Surrogate-model predictions for real and hypothetical materials:

1. In0.1875Al0.125Ga0.6875As0.75P0.25/GaAs on GaAs(110): ML-HSE06 + SOC (remark: this method failed a lab check) valence band offset ΔEv (positive if lower in GaAs) -0.12 eV
2. CoP2 (No. 14), Sb_P defect: ML-HSE06 (remark: further charges may be stable) (+/0) CTL above the VBM 0.17 eV
3. Bi2O2S(021) [Pnnm]/BaTiO3(11-20) [R3m] heterostructure: ML-r2SCAN+rVV10 with HSE06 band edges valence band offset ΔEv (positive if lower in BaTiO3) 1.50 eV
4. Bi2Zn(F2P2O7)2·2H2O (No. 2), Zn_Bi defect: ML-r2SCAN with HSE06 band edges (remark: further charges may be stable) (0/−) CTL above the VBM 1.69 eV
5. amorphous Mg70Pt23La7 oxide: ML-r2SCAN+rVV10 (remark: a learned potential made the glass) Young's modulus of elasticity 112 GPa
6. Ca2Hf7O16 (No. 148): ML-r2SCAN orientation-averaged linear expansion coefficient α(300 K) 7.5 ppm/K
7. Ni2ZnSn (P4/mmm), neutral Zn vacancy, Zn-rich: ML-r2SCAN E_f 0.65 eV
8. BaGa2O4 (No. 4): ML-r2SCAN (remark: without LO-TO splitting) maximum zone-center phonon frequency (no LO-TO splitting) 778 cm-1